Estimated by a model fitted to DFT

1. wurtzite GaN, F on N's site next to Hf on Ga's site: ML-HSE06 binding energy (attraction positive) for F_N(+2) + Hf_Ga(+1) → F_N–Hf_Ga(+3) -1.07 eV